{"formula": "zinc (0001)/potassium bromide (110)", "xc": "ML-r2SCAN+rVV10", "remark": "this method failed a lab check", "ideal work of separation (W_sep) [J/m²]": 0.34}
{"formula": "La6P2OSe3", "sg": "P-3", "case": "neutral Se vacancy, Se-rich", "xc": "ML-r2SCAN", "energy of formation [eV]": 5.06}
{"formula": "Y2O2S", "sg": "P-3m1", "xc": "ML-r2SCAN", "αV/3 at room temperature [ppm/°C]": 8.5}
{"formula": "Lu2Sc3TaO10", "sg": "C2/m", "xc": "ML-r2SCAN", "average LTC at room temperature excluding isotope scattering, from r2SCAN Boltzmann transport calculations [W/(m·K)]": 4.7}
{"formula": "antimony (0001)/zinc fluoride (100)", "xc": "ML-r2SCAN+rVV10", "remark": "this method failed a lab check", "ideal work of separation (W_sep) [J/m²]": 0.22}
{"formula": "Sr2PdAl4Sb3", "sg": "P-4m2", "xc": "ML-r2SCAN", "K0 [GPa]": 57}
{"formula": "KAl(MgSe2)2(100) slab", "sg": "P-4n2", "xc": "ML-r2SCAN", "VBM depth below vacuum [eV]": 5.92}
{"formula": "cadmium (0001)/ZrO2-terminated barium zirconate (001)", "xc": "ML-r2SCAN+rVV10 with HSE06 band edges", "Schottky barrier to the conduction band [eV]": 1.56}